Wherever a method is named below, the value is a machine-learned estimate of what it would give, not a calculation or measurement. Some random noise has been added.

The pair binding strength (energy by which the neutral pair lies below its separate neutral constituents) for one Mo atom in place of a host Ti atom directly beside the Na_i defect in TiO2 (I41/amd), according to ML-predicted HSE06, is 2.39 eV.
When an interstitial F atom placed at the Ta-on-Ge(110) interface (remark: an idealized interface) is treated with ML-predicted r2SCAN, the best-site segregation energy is -1.7 eV.
Property: bulk-to-interface segregation energy; system: one Co atom in an interstitial position sitting between the ScP film and the Si(001) surface (remark: an idealized interface); ML-predicted r2SCAN value: about -1.9 eV.
Modelling a substitutional Pt atom with substitutional Ca on the Ge site as its nearest neighbour in germanium with ML-predicted HSE06, one finds that the association energy (energy released on pairing, with all species neutral) is 1.8 eV.
The interface segregation energy (referenced to the dopant inside the semiconductor, negative if the best interface site attracts it) obtained with ML-predicted r2SCAN for B on the Ge sublattice where YIn (relaxed from COD 1539397) meets Ge(110) (remark: an idealized interface) is -0.9 eV.
For Zr on Si(111) with S substituting for Si at the interface (remark: an idealized interface), the segregation energy (dopant energy at the best interface site minus that inside the semiconductor) expected from ML-predicted r2SCAN is about -3.4 eV.
Question: For a single C atom replacing Si at the boundary between Si(111) and a film of WB2 (relaxed from COD 1510852) (remark: an idealized interface), what is the segregation energy (dopant energy at the best interface site minus that inside the semiconductor) in ML-predicted r2SCAN? Answer: about -1.03 eV.
The ML-predicted r2SCAN result for the dopant segregation energy (best interface site relative to the semiconductor interior, negative if the interface is preferred) of interstitial Cl at the interface of Ge(001) with an overlayer of Tl (remark: an idealized interface) is about -3.2 eV.
Our ML-predicted r2SCAN+rVV10 estimate of the relaxed work of separation (impurity left on the energetically preferred surface) for Cu(111) on B-ended Mo2B(001) (CuAl2 structure) with F at 3/4 monolayer coverage where the two meet (remark: this method has passed no lab check, and failed one on pairs that react) is about 0.3 J/m2.
We consider the first-neighbour pair formed by one Ag atom in an interstitial position and substitutional Bi on the S site in bulk 2H-MoS2 (remark: all defects neutral), for which the ML-predicted HSE06 defect-pair binding energy is 0.5 eV.
What does ML-predicted HSE06 give for the pair binding energy of Ag at a site normally held by In directly beside Na substituting for Zn in crystalline InGaZnO4, with Ga and Zn ordered in rows (remark: all defects neutral)? about 0.36 eV.
At the ML-predicted HSE06 level, the neutral-pair binding energy for bixbyite Y2O3 with an interstitial W atom sitting right next to S on the O sublattice is -0.3 eV.
For La occupying one In site immediately neighbouring the Co_In substitutional defect in In2O3 (Ia-3), the pair stabilization energy (energy saved by combining two neutral defects into a neutral complex) at the ML-predicted HSE06 level of theory is 0.3 eV.
